# ML estimates

## LaNiAl (space group P42/mmc), (100) surface
ML-r2SCAN results
surface energy γ: 1.2 J m⁻²

## HgMoMn2 (space group P-62m, no. 189), (30-32) slab
ML-r²SCAN+rVV10 results
surface energy γ: 1.6 J m⁻²

## Rh2Mg3H12 (space group Pn-3, no. 201), (3 1 0) slab
ML-r²SCAN+rVV10 results
surface energy γ: 0.7 J m⁻²

## MoSc2Te3O12 (space group Pnma, no. 62), (2 1 0) slab
ML-r²SCAN+rVV10 results
surface energy γ: 0.7 J m⁻²

## CuSiSeS2 (space group Cc, no. 9), (0 1 0) slab
ML-r2SCAN results
surface energy γ: 0.3 J m⁻²

## Ga2Mo2C (space group P63/mmc, no. 194), (0001) slab
ML-r2SCAN results
surface energy γ: 1.8 J m⁻²

## CrZr8Hf7Sb12 (space group C2/m, no. 12), (1 0 0) slab
ML-r2SCAN results
surface energy γ: 1.2 J m⁻²

## NiAgY (space group P-6m2, no. 187), (11-20) slab
ML-r2SCAN results
surface energy γ: 1.2 J m⁻²

## RhCd4 (space group Im-3m), (211) surface
ML-r2SCAN results
surface energy γ: 1.0 J m⁻²

## FeNi7Mg24O32 (space group Pm-3m, no. 221), (1 1 0) slab
ML-r²SCAN+U results
surface energy γ: 1.6 J m⁻²

## PtNiO2F2 (space group R-3m, no. 166), (0001) slab
ML-r²SCAN+rVV10 results
surface energy γ: 0.3 J m⁻²

## Hf2Rh3Cu3 (space group P4mm), (113) surface
ML-r2SCAN results
surface energy γ: 2.1 J m⁻²

## ZnInSe (space group P213), (110) surface
ML-r²SCAN+rVV10 results
surface energy γ: 0.4 J m⁻²

## RhMgLiH6 (space group P-43m, no. 215), (2 1 0) slab
ML-r2SCAN results
surface energy γ: 0.6 J m⁻²

## Ag3Au6Zn (space group P21/m), (001) surface
ML-r²SCAN+rVV10 results
surface energy γ: 1.2 J m⁻²

## La3N2Se (space group Cmcm, no. 63), (0 1 0) slab
ML-r²SCAN+rVV10 results
surface energy γ: 0.7 J m⁻²

## CdGeAsP (space group I212121, no. 24), (1 1 0) slab
ML-r2SCAN results
surface energy γ: 0.7 J m⁻²

## NiWNb (space group Cmcm, no. 63), (0 6 1) slab
ML-PBEsol results
surface energy γ: 3.0 J m⁻²

## ZnHgTe2 (space group Cm, no. 8), (0 1 0) slab
ML-r²SCAN+rVV10 results
surface energy γ: 0.3 J m⁻²

## YPdSi2 (space group Cmcm), (113) surface
ML-r2SCAN results
surface energy γ: 1.3 J m⁻²

## Cu2B2TeS3 (space group C2, no. 5), (3 0 -2) slab
ML-r2SCAN results
surface energy γ: 0.3 J m⁻²

## CuNi5SbSe2 (space group I-4m2, no. 119), (1 1 0) slab
ML-r²SCAN+rVV10 results
surface energy γ: 0.9 J m⁻²

## Ac3SbO3 (space group C2/m, no. 12), (1 0 0) slab
ML-r2SCAN results
surface energy γ: 0.7 J m⁻²

## Al3Cu2Pr (space group P6/mmm, no. 191), (21-30) slab
ML-r2SCAN results
surface energy γ: 1.4 J m⁻²